Surrogate-model predictions

formula & method & work of separation per unit area [J m⁻²] \\
\hline
Tm (10-10)/Mo$_2$N (101) interface & ML-estimated r²SCAN+rVV10 & 3.9 \\